Within ML-r2SCAN with HSE06's shift, amorphous Ga46Se54 (remark: a learned potential made the glass; this method failed a lab check) is found to have a predicted Tauc gap of 1.72 eV.